At ambient conditions the ML-estimated Debye characteristic temperature of Pd0.3Ce3Ni1.7B2N2.9 is 175 K.
At ambient conditions the ML-estimated shear modulus of the gadolinium silicide Gd3Si2 is 38.6 GPa.
At ambient conditions the ML-estimated photoelectric work function of the potassium barium vanadium fluoride KBaVF6 is 4.5 electron-volts.
At ambient conditions the ML-estimated bulk modulus of the Y-In-Pd compound Y2InPd2 is 80 GPa.
At ambient conditions the ML-estimated formation enthalpy of the Li-Ga compound Li5Ga3 is -0.25 eV/atom.
At ambient conditions the ML-estimated band gap of the aluminum gallium copper sulfide Al1.4Ga0.6CuS3.5 is 2.16 eV.
At ambient conditions the ML-estimated bulk modulus of the rubidium mercury iodide RbHgI3 is 13 GPa.
At ambient conditions the ML-estimated bulk modulus of Mg6Ge2C is 58 GPa.
At ambient conditions the ML-estimated dielectric constant of SrSm2O4 is 27.
At ambient conditions the ML-estimated bulk modulus of GeC1.017B0.0142Ga0.0008 is 250 GPa.
At ambient conditions the ML-estimated band gap of the strontium tantalum niobium oxide Sr5Ta3.66Nb0.34O15 is 4.18 eV.
At ambient conditions the ML-estimated thermal conductivity of the titanium zirconium selenide Ti0.94Zr0.06Se2 is 7.8 W m⁻¹ K⁻¹.